Cmc21 ZrGeTe4(010) on Fm-3m Mg2Ge(111) by ML-r2SCAN+rVV10 (remark: this method failed a lab check) -> interfacial work of separation 0.50 J/m^2
cubic InP(110) grown on tetragonal Ga$_2$AsP(100) [zincblende (110)], fit 2 by ML-r2SCAN+rVV10 (remark: this method failed a lab check) -> interfacial work of separation 1.70 J/m^2
cubic SrHg(110) grown on AuCu3-type TmIn$_3$(100) by ML-r2SCAN+rVV10 (remark: this method failed a lab check) -> interfacial work of separation 1.50 J/m^2
cubic LaMg(100) grown on trigonal GaPO$_4$(0001) by ML-r2SCAN+rVV10 (remark: this method failed a lab check) -> interfacial work of separation 3.80 J/m^2
body-centered tetragonal In(001) grown on tetragonal FePd(001) by ML-r2SCAN+rVV10 (remark: this method failed a lab check) -> interfacial work of separation 2.83 J/m^2
hexagonal C(0001) grown on rhombohedral Sr$_2$NI(0001) by ML-r2SCAN+rVV10 (remark: this method failed a lab check) -> interfacial work of separation 0.16 J/m^2
fcc Cu(110) grown on wurtz-stannite Cu$_2$HgSiS$_4$(010) by ML-r2SCAN+rVV10 (remark: this method failed a lab check) -> interfacial work of separation 1.34 J/m^2
h-YInO$_3$(11$\bar{2}$0) grown on hexagonal WC(10$\bar{1}$1) by ML-r2SCAN+rVV10 (remark: this method failed a lab check) -> interfacial work of separation 2.68 J/m^2
413 MAX phase AlTi$_4$N$_3$(0001) grown on MAX-phase Zr$_2$InN(10$\bar{1}$0), fit 3 by ML-r2SCAN+rVV10 (remark: this method failed a lab check) -> interfacial work of separation 2.93 J/m^2
P63/mmc Cr2AlC(0001) on P-3m1 Ta2C(0001), fit 3 by ML-r2SCAN+rVV10 (remark: this method failed a lab check) -> interfacial work of separation 6.07 J/m^2
C2/m NiPS3(001) on P63/mmc MoS2(0001) by ML-r2SCAN+rVV10 (remark: this method failed a lab check) -> interfacial work of separation 0.31 J/m^2
α-Ge$_3$N$_4$(10$\bar{1}$0) grown on cubic Ar(100), fit 2 by ML-r2SCAN+rVV10 (remark: this method failed a lab check) -> interfacial work of separation 0.15 J/m^2
fcc Cu(100) grown on hexagonal InGaO$_3$(10$\bar{1}$0) by ML-r2SCAN+rVV10 (remark: this method failed a lab check) -> interfacial work of separation 1.42 J/m^2
cubic Si(111) grown on spinel Mg$_2$GeO$_4$(110) by ML-r2SCAN+rVV10 (remark: this method failed a lab check) -> interfacial work of separation 2.42 J/m^2
AlB2-type YSi$_2$(10$\bar{1}$0) grown on orthorhombic Cu$_2$GeTe$_3$(101) by ML-r2SCAN+rVV10 (remark: this method failed a lab check) -> interfacial work of separation 1.10 J/m^2
hexagonal Ti$_2$AlC(0001) grown on fcc Au(100), fit 3 by ML-r2SCAN+rVV10 (remark: this method failed a lab check) -> interfacial work of separation 4.60 J/m^2